| formula | symmetry | system | functional | remark | result |
|---|---|---|---|---|---|
| Rh2NiGa | P4/mmm | - | ML-DFT-r2SCAN | - | states at Fermi level 0.544 per eV per atom |
| NiFe3O6 | P21 | at 300 K | ML-r2SCAN+U | - | four phonon percent of heat carrying phonons scattering 3.38 |
| Sc(0001)/α-cristobalite-structured SiO2(111) interface | - | - | ML-r2SCAN+rVV10 | this method failed a lab check | contact angle 71 degrees |
| MgBe3S4 | R3m | - | ML-DFT-r2SCAN | - | bulk over shear modulus 1.87 |
| Cu2SiGeS6 | P21 | - | ML-r2SCAN+rVV10 and r2SCAN | - | highest polar longitudinal frequency 563 cm-1 |
| CsKNaH3 | P2_1/m | - | ML-DFT-r2SCAN | - | electron density of states mass 0.93 m_e |
| Mn2(SO4)3 | P21/c | - | ML-r2SCAN+U shifted to the HSE06 gap | - | onset of direct absorption at 10 per μm 2.95 eV |
| LaAm3Sc4O12 | Pm | - | ML-DFT-r2SCAN | - | largest longitudinal d 3.0 pC/N |
| TaPd4Ga | Pmmm | - | ML-DFT-r2SCAN | - | wavelength (dip in reflectance) 530 nm |
| Y2AuCo3 | P4/mmm | - | ML-DFT-r2SCAN | - | interband ε2 (1.25 eV) 27.0 |
| AgCuCdGeS4 | P-1 | - | ML-r2SCAN+rVV10 | - | hole mass (along c) 1.37 m_e |
| CrFeB8 | P2_12_12 | - | ML-DFT-r2SCAN | - | least unscreened plasma energy over polarisations 1.38 eV |
| Y2MnTa9 | P4/mmm | - | ML-DFT-r2SCAN | - | hydrostatic bulk modulus 141 GPa |
| YCoSn2C | P4/mmm | - | ML-DFT-r2SCAN | - | mean phonon frequency 213 cm-1 |
| ordered Rb0.5Na0.5TlTe | P-3m1 | - | ML-r2SCAN+rVV10 | - | volume 35.2 Å³ per atom |
| Fr4K6Ru3W2I30 | P-1 | - | ML-r2SCAN+U+rVV10 | - | distance to the next conduction band of its spin 0.31 eV |